Within ML-r2SCAN+rVV10 with HSE06 band edges, a P2_1/c LaTaO4(100)/Ibam SiSe2(110) junction is found to have a valence offset (film less substrate) of -0.53 eV.

Within ML-r2SCAN+rVV10 with HSE06 band edges, an Ibam SiS2(010)/I4_1/a BaWO4(001) junction is found to have a valence offset (film less substrate) of 1.03 eV.

a Fm-3m GeTe(100)/P-3m1 CaCd2P2(0001) junction was studied in ML-r2SCAN+rVV10 with HSE06 band edges, where its valence offset (film less substrate) equals 0.33 eV.

Within ML-r2SCAN+rVV10 with HSE06 band edges, a Fm-3m Cs2ZrCl6(111)/I4/mmm Sr2ZnN2(001) junction is found to have a valence offset (film less substrate) of -3.99 eV.

a Fm-3m CrN(100)/Fm-3m BaO(100) junction was studied in ML-r2SCAN+rVV10 with HSE06 band edges, where its valence offset (film less substrate) equals 1.75 eV.

Within ML-r2SCAN+rVV10 with HSE06 band edges, a Cmcm BaPdS2(010)/Fd-3m Si(100) junction is found to have a valence offset (film less substrate) of -0.60 eV.

a Pn-3m SiC2N4(111)/P6_3/m LaBr3(10-10) junction was studied in ML-r2SCAN+rVV10 with HSE06 band edges, where its valence offset (film less substrate) equals 0.38 eV.

Within ML-r2SCAN+rVV10 with HSE06 band edges, an I-43d Th3P4(110)/Fddd BaAu2P4(001) junction is found to have a valence offset (film less substrate) of -0.17 eV.